Surrogate-model predictions for known or invented materials (not simulated directly):

Calculations on CuV3O8 in P-1 with ML-HSE06 yield an electronic permittivity of 4.99.
With ML-r2SCAN+rVV10 with HSE06 band edges, we obtain for Sb on Se's site in BaSe3 in P-421m (remark: further charges may be stable) a transition level above valence band (0/-1) of 0.94 eV.
With an ML model of the study of a defect (r2SCAN, against HSE06's band edges), we obtain for Sn incorporated on the Tl sublattice in Tl3POS3 in P63 (remark: further charges may be stable) a defect's formation energy in mid-gap, under the growth that favours it of 0.88 eV.
With ML-HSE06, we obtain for the (10-1) face of nickel tin oxide (Ni2SnO4) in P1 (from the bulk band edges) an ionization energy of 6.49 eV.
Calculations on a-As-Te-Ge (41 at.% Te and 8 at.% Ge, balance As) with ML-r2SCAN with HSE06's shift (remark: a learned potential made the glass; this method failed a lab check) yield a predicted Tauc gap of 0.71 eV.
Calculations on a-Te-Se-As (30 at.% Se and 21 at.% As, balance Te) with ML-HSE06 (remark: a learned potential made the glass) yield a predicted gap without tail states of 1.47 eV.
Calculations on Sr5Zr3Zn2Fe8Bi in P-3m1 with ML-r2SCAN yield a formation energy of -0.01 eV per atom.
Calculations on amorphous SiO2/HfO2 with a mixed-oxide dipole layer (50% Tm, 50% W) with ML-r2SCAN (remark: a learned potential made the glass; this method failed a lab check; the HfO2 is largely crystalline) yield a threshold shift of -0.120 V.